Surrogate-model predictions for known or invented materials (not simulated directly).

1. Ni17Ge4Se4 [P4mm, #99]: ML-r2SCAN+rVV10 elastic constant C33 159 GPa
2. Ti4NiSn5 [P4/mmm, #123]: ML-DFT (r2SCAN) elastic constant C33 167 GPa
3. CrTa3(AsO4)6 [R3, #146]: ML-r2SCAN+U and HSE06 elastic constant C33 85 GPa
4. Hf2Sc3Al20Ga10 [P42/mnm, #136]: ML-DFT (r2SCAN) elastic constant C33 153 GPa
5. O12H8TaN4S2 [C2/c]: ML-r2SCAN+rVV10 elastic constant C33 48 GPa
6. BaTaCu2As3 [C2, #5]: ML-r2SCAN+rVV10 elastic constant C33 83 GPa
7. Zr2PtZn3 [R-3m]: ML-DFT (r2SCAN) elastic constant C33 244 GPa
8. WIr2Cu [I4/mmm, #139]: ML-DFT (r2SCAN) elastic constant C33 453 GPa
9. LaY2CuSn2Au11 [Pmm2, #25]: ML-DFT (r2SCAN) elastic constant C33 143 GPa
10. Lu2Ge12O19 [C2, #5]: ML-DFT (r2SCAN) elastic constant C33 151 GPa
11. RbAl4AuSe9 [C2/c, #15]: ML-r2SCAN+rVV10 elastic constant C33 41 GPa
12. AsLa2PtIn3Zn2 [Amm2, #38]: ML-DFT (r2SCAN) elastic constant C33 123 GPa
13. CuIn5Te8 [P-4, #81]: ML-r2SCAN+rVV10 elastic constant C33 46 GPa
14. CaAu4Zn6 [P-6m2, #187]: ML-DFT (r2SCAN) elastic constant C33 123 GPa
15. K2SeS [Cmc21, #36]: ML-r2SCAN+rVV10 elastic constant C33 28 GPa
16. MgBe4Te5 [I-4m2]: ML-r2SCAN+rVV10 elastic constant C33 87 GPa
17. Ag4Au4Al [I4/mmm, #139]: ML-DFT (r2SCAN) elastic constant C33 144 GPa
18. PdO2 [R-3m, #166]: ML-r2SCAN+rVV10 elastic constant C33 58 GPa
19. Pd5Ga2Sn [P1, #1]: ML-DFT (r2SCAN) elastic constant C33 196 GPa
20. NH4Zn4(NH3)(AsO4)3 [P-1, #2]: ML-DFT (r2SCAN) elastic constant C33 75 GPa
21. La2ZnSi7 [P42/nnm]: ML-DFT (r2SCAN) elastic constant C33 140 GPa
22. Rh6Ru5Al [Immm, #71]: ML-DFT (r2SCAN) elastic constant C33 473 GPa
23. TiMg2Ir9 [P63/mmc, #194]: ML-DFT (r2SCAN) elastic constant C33 435 GPa
24. PbSnO3 [I4/m, #87]: ML-DFT (r2SCAN) elastic constant C33 144 GPa